Machine-learning estimates, not calculations

[ML-predicted r2SCAN+rVV10] P63/mmc ScTe(10-13) with an I4/mcm Ni2B(110) overlayer: work of separation = 3.21 J/m2
[ML-predicted r2SCAN+rVV10] Im-3m Ta(110) on Pm-3m KZnF3(110) (remark: this method failed a lab check: work of separation): work of separation = 1.58 J/m2
[ML-predicted r2SCAN+rVV10] Fm-3m Rb2Te(110) with an I-42d CuGaSe2(101) overlayer: work of separation = 0.55 J/m2
[ML-predicted r2SCAN+rVV10] F-43m ErNiSb(110) with a P63/mmc Be(0001) overlayer (remark: this method failed a lab check: work of separation): work of separation = 2.25 J/m2
[ML-predicted r2SCAN+rVV10] Fm-3m TiN(100) with a Fd-3m ZrW2(100) overlayer: work of separation = 2.69 J/m2
[ML-predicted r2SCAN+rVV10] Pnma CaSnO3(010) with a Pm-3m CuAu3(100) overlayer (remark: this method failed a lab check: work of separation): work of separation = 1.7 J/m2
[ML-predicted r2SCAN+rVV10] Fm-3m SnTe(110) on Fm-3m NaCl(110): work of separation = 0.26 J/m2
[ML-predicted r2SCAN+rVV10] Fm-3m InTe(111) on Pnma TiB(101): work of separation = 2.74 J/m2
[ML-predicted r2SCAN+rVV10] P21/m PbTi3O7(100) with a Pm-3m YbIn(110) overlayer (remark: this method failed a lab check: work of separation): work of separation = 2.13 J/m2
[ML-predicted r2SCAN+rVV10] Fd-3m YNi2(100) with a Fm-3m Pt(100) overlayer: work of separation = 4.53 J/m2
[ML-predicted r2SCAN+rVV10] Fm-3m Pt(110) with a P63/mmc MnAs(10-10) overlayer: work of separation = 3.27 J/m2
[ML-predicted r2SCAN+rVV10] Y(0001) on WSi-ended W5Si3(110) (W5Si3 structure) (remark: this method has passed no lab check, and failed one on pairs that react): work of separation = 3.56 J/m2
[ML-predicted r2SCAN+rVV10] R-3m Pt2Te3(0001) on R-3m Bi(01-15): work of separation = 0.34 J/m2
[ML-predicted r2SCAN+rVV10] I4/mmm NbGa3(101) with an I4/mcm W5Si3(100) overlayer: work of separation = 3 J/m2
[ML-predicted r2SCAN+rVV10] C2221 Y3TaO7(100) with a P4/nmm ZrSiSe(001) overlayer (remark: this method failed a lab check: work of separation): work of separation = 0.42 J/m2
[ML-predicted r2SCAN+rVV10] BaO-terminated BaZrO3(001) (cubic perovskite structure) covered by CuAu(101) (remark: this method failed a lab check: a work of adhesion's change between two substrates): work of separation = 0.78 J/m2
[ML-predicted r2SCAN+rVV10] F-43m ZnS(111)A with a R-3m KLuS2(0001) overlayer: work of separation = 0.4 J/m2
[ML-predicted r2SCAN+rVV10] I4/m Ti5Se4(110) with a Cmcm Pd3Te2(010) overlayer: work of separation = 1.43 J/m2
[ML-predicted r2SCAN+rVV10] P63mc AlN(11-20) with a Pca21 HfO2(210) overlayer: work of separation = 2.1 J/m2
[ML-predicted r2SCAN+rVV10] I4/mmm K2MgH4(001) with a Cmcm YSi(001) overlayer (remark: this method failed a lab check: work of separation): work of separation = 0.6 J/m2
[ML-predicted r2SCAN+rVV10] I41/amd Mo2N(100) with an I4/mcm Mo2B(211) overlayer: work of separation = 4.2 J/m2
[ML-predicted r2SCAN+rVV10] P-31m Ta2N(11-2-1) on P63/mmc Ti2InN(0001): work of separation = 4.79 J/m2
[ML-predicted r2SCAN+rVV10] Cmcm Fe3Al2Si4(001) on Cmcm ScSi(111): work of separation = 2.75 J/m2
[ML-predicted r2SCAN+rVV10] Fm-3m Mg2Si(110) with a Pnma BaCeO3(001) overlayer: work of separation = 1.75 J/m2